# Output of a DFT surrogate for materials that may not exist (not first-principles results)

According to ML-r²SCAN+rVV10, orthorhombic RbAuF$_4$ (space group Immm, No. 71) has a hole effective mass of 3.9 m0.

According to ML-r²SCAN+U, monoclinic MoScO$_3$ (space group P2$_1$/c, No. 14) has a hole effective mass of 6.4 m0.

According to ML-r2SCAN, rhombohedral Sr$_3$LaInO$_6$ (space group R-3c, No. 167) has a hole effective mass of 3.7 m0.

According to ML-r²SCAN+U, rhombohedral NaMn$_2$AsO$_6$ (space group R3, No. 146) has a hole effective mass of 2.74 m0.

At the ML-r²SCAN+U+rVV10 level, trigonal Sr$_6$Sc$_3$FeO$_{10}$F$_4$ (space group P-3m1, No. 164) shows a hole effective mass of 3.18 m0.

According to ML-r²SCAN+rVV10, orthorhombic Rb$_2$NaVS$_4$ (space group Fddd, No. 70) has a hole effective mass of 2.20 m0.

At the ML-r2SCAN level, triclinic Zn$_2$GaV$_3$S$_{11}$ (space group P-1, No. 2) shows a hole effective mass of 3.4 m0.

According to ML-r²SCAN+rVV10, rhombohedral CsGaSnSbTe$_4$ (space group R32, No. 155) has a hole effective mass of 0.86 m0.

According to ML-r2SCAN, TlReO4 (space group P21/c) has a hole effective mass of 3.3 m0.

According to ML-r2SCAN, triclinic La$_2$PdSiO$_6$ (space group P1, No. 1) has a hole effective mass of 6.4 m0.

According to ML-r²SCAN+rVV10, huntite-type SmGa$_3$(BO$_3$)$_4$ has a hole effective mass of 5.5 m0.

At the ML-r²SCAN+rVV10 level, monoclinic Tl$_2$PbCaCl$_4$ (space group C2/m, No. 12) shows a hole effective mass of 0.73 m0.